Surrogate-model predictions

monoclinic hafnia, (C_i + F_O) complex | ML-estimated hybrid DFT (HSE06) | binding energy Eb for (F_O-C_i)′ formed from F_O^{•} + C_i′′ (positive = bound): 0.98 eV